Output of a DFT surrogate for known or invented materials (not first-principles results):

ML-r2SCAN+rVV10 run on monoclinic Au₂HgAs₂ (space group C2/m) finished: formation enthalpy = 0.02 eV atom⁻¹
ML-r²SCAN run on Cs3PuO4(OAg)2·3H2O (space group C2/c) (remark: without LO-TO splitting) finished: highest optical phonon frequency at Γ = 3566 cm^-1
ML-r2SCAN+D3 run on amorphous Ge35Si12Se41Te12 (remark: a learned potential made the glass) finished: predicted bandgap without tail states = 1.46 eV
ML-r2SCAN+rVV10 run on monoclinic Ca₇Zn₄FeAs₄P₄ (space group P2/c), (111) surface plane finished: valence band maximum below the vacuum level = 3.52 eV
ML-r2SCAN+rVV10 run on amorphous Co58Ca30La12 oxide (remark: a learned potential made the glass) finished: formation energy per atom = -2.37 eV atom⁻¹
ML-r2SCAN+rVV10 with HSE06 band edges run on MgAu(110)/LaNbO₄(110) contact (remark: this method failed a lab check) finished: Schottky barrier Φn = 1.29 eV
ML-r²SCAN run on triclinic Mg₂Co₂Cu₃Sn₃ (space group P1̄) finished: plasma frequency ωp = 3.01 eV
ML-r2SCAN with HSE06 band edges run on orthorhombic Ca₂ZnO₃ (space group Pnma), Ca_Zn (remark: further charges may be stable) finished: transition level ε(1+/0) measured from the VBM = 0.53 eV
ML-r²SCAN run on CuMgInTe3 (space group C2221) finished: predicted bandgap energy = 1.00 eV
ML-LDA run on orthorhombic Y₃Zr₃Ge₂Rh₄ (space group Pmn2₁), (120) surface plane finished: surface energy σ = 1.72 J/m2
ML-r²SCAN run on Zr6AgIn5 (space group Cmmm) finished: bulk modulus K = 102 GPa
ML-HSE06 with spin-orbit coupling where it matters, averaged at 300 K, over all directions run on tetragonal SrZrN₂ (space group P4/nmm) finished: average hole effective mass (HSE06) = 0.70 mₑ
ML-r²SCAN run on trigonal Y₄B₃ (space group P3̄1m), (101̄0) surface plane finished: work function = 2.85 eV
ML-r2SCAN+rVV10 and PBEsol+U run on orthorhombic Sc₂Se₂S (space group Fddd) finished: total (electronic + ionic) dielectric constant = 21.5
ML-r2SCAN with HSE06 band edges run on monoclinic Sc₂Se₃ (space group C2/m), As_Se (remark: further charges may be stable) finished: transition level ε(1+/0) measured from the VBM = 0.13 eV
ML-r2SCAN with hybrid band edges run on amorphous Ge₀.₉Y₀.₁O₁.₉₅/WSe₂ monolayer stack (remark: a learned potential made the glass; this method failed a lab check) finished: conduction-edge offset (Ge₀.₉Y₀.₁O₁.₉₅ relative to WSe₂) = -0.10 eV
ML-r²SCAN run on Cs3YTe3 (space group C2/m), Cs and Y on each other's sites, charge: 0 finished: defect formation energy E_form of a closely spaced antisite pair = 1.62 eV
ML-r²SCAN run on BaRhIrGe2 (space group I-4m2) finished: plasma frequency ωp = 3.41 eV
ML-r²SCAN run on tetragonal Al₃Zn₈InGa₃Te₁₆Os (space group I4̄2m) finished: predicted bandgap energy = 0.08 eV
ML-r2SCAN+rVV10 with HSE06 band edges run on Cu3Ga3Te4Se2 (space group C2), Dy on Cu's site (remark: further charges may be stable; 4f levels left out) finished: transition level ε(1+/0) measured from the VBM = 1.01 eV
ML-HSE06 run on NaCaPS4 (space group P21/m) finished: predicted bandgap energy = 3.52 eV
ML-r²SCAN run on hexagonal Ti₆CoAs₂ (space group P6̄2m) finished: predicted bandgap energy = 0.00 eV
ML-r²SCAN run on tetragonal Zr₄Al₃Fe₃Si₄Ge₃ (space group I4mm) (remark: without LO-TO splitting) finished: highest optical phonon frequency at Γ = 417 cm^-1
ML-r²SCAN run on monoclinic Zr₂V₄Ga₃N₃ (space group C2/c), (110) surface plane finished: work function = 3.69 eV
ML-r2SCAN+rVV10 with HSE06 band edges run on Ti₃SiC₂(0001)/InP(110) contact (remark: this method failed a lab check) finished: Schottky barrier Φn = 0.25 eV
ML-r2SCAN+rVV10 run on Be(0001) deposited on V-terminated VB₂(0001) (aluminium diboride type) (remark: this method failed a lab check) finished: interfacial work of separation = 4.81 J/m2
ML-r²SCAN run on hexagonal DyAuPb (space group P6₃mc), Au–Pb exchange defect, charge: 0 finished: defect formation energy E_form of a closely spaced antisite pair = 1.65 eV
ML-r²SCAN run on hexagonal BaSc₆Sn₆Pd₄Pt (space group P6̄m2) finished: plasma frequency ωp = 2.44 eV
ML-r²SCAN run on cubic Li₂ZnGa (space group F4̄3m), (331) surface plane finished: surface energy σ = 0.89 J/m2
an ML model of a dielectric-dependent hybrid + SOC run on junction between PbGeO₃ and BaₓSr₁₋ₓHfO₃ (x = 0.5) grown on SrTiO₃(001) (remark: this method failed a lab check) finished: conduction band lineup (Ba₀.₅Sr₀.₅HfO₃ measured from PbGeO₃) = 3.85 eV
ML-r2SCAN+U run on tetragonal TiTcO₄ (space group I4₁md) finished: formation enthalpy = -2.49 eV atom⁻¹
ML-DD-r2SCANH with spin-orbit coupling run on Ca2BPN4 (space group I-4) finished: predicted bandgap energy = 5.61 eV